Surrogate-model predictions

When the As_Al substitutional defect and a single Ge atom replacing Al on neighbouring sites in α-Al2O3 is calculated with ML-estimated HSE06 (remark: shallow levels aren't counted), the +2/+1 level, VBM-referenced is 3.36 eV.
When interstitially diffusing P, q = -1 in bixbyite Y2O3 is calculated with surrogate r2SCAN, the migration energy is 1.31 eV.
When a Ni_i interstitial beside P substituting for Ti in rutile TiO2 in P42/mnm is calculated with surrogate HSE06 (remark: shallow levels aren't counted), the transition level above valence band (+1/-1) is 2.99 eV.
We ran estimated HSE06 on Cl on the C site paired with Pt at a C site in 3C-SiC (remark: shallow levels aren't counted) and found that its +1/0 level relative to the VBM is 1.87 eV.
When Fe on the Ga sublattice and the Nb_Ga substitutional defect side by side in wurtzite GaN is calculated with ML-estimated HSE06, the fixed-charge binding energy (q = -1) is 0.38 eV.
When the Sr_Si-K_i pair in beta-Si3N4 in P63/m is calculated with ML-predicted HSE06 (remark: shallow levels aren't counted), the ε(+1/0) − E_V is 1.12 eV.
We ran surrogate HSE06 on a single H interstitial adjacent to a single Li interstitial in diamond (C) and found that its pair binding energy at total charge +1 is 1.02 eV.
We ran ML-predicted r2SCAN on the interstitial Ba atom in charge state +2 in Ga2O3 (β-phase) and found that its migration barrier is 1.13 eV.